Crystal, Symmetry, Functional, Direct contribution to the absorption coefficient at 589 nm [per μm]
trigonal La2Po2GePb2Cl2, P-3m1, ML-r2SCAN+rVV10 shifted to the HSE06 gap, 23
orthorhombic NH4GeCl3, Pnma, ML-r2SCAN+rVV10 shifted to the HSE06 gap, 0
monoclinic Si4O14I4N2Sn, P21/c, ML-r2SCAN+rVV10 shifted to the HSE06 gap, 0
triclinic CuVMg8O10, P-1, ML-r2SCAN+U shifted to the HSE06 gap, 0
trigonal ThNa2As2, P-3m1, ML-r2SCAN shifted to the HSE06 gap, 4
La3NdGa2O9, Pmmm, ML-r2SCAN shifted to the HSE06 gap, 0
triclinic C18H36Br4S8O6Pt, P-1, ML-r2SCAN+rVV10 shifted to the HSE06 gap, 0
orthorhombic K2HgCl4·H2O, Pbam, ML-r2SCAN shifted to the HSE06 gap, 0
monoclinic Cu3Li2SiF12, P21/c, ML-r2SCAN shifted to the HSE06 gap, 0
PbAuBrO6, P1, ML-r2SCAN shifted to the HSE06 gap, 0
shortite Na2Ca2C3O9, -, ML-r2SCAN shifted to the HSE06 gap, 0
hexagonal Cd2Al2Gd3La3S14, P63, ML-r2SCAN shifted to the HSE06 gap, 0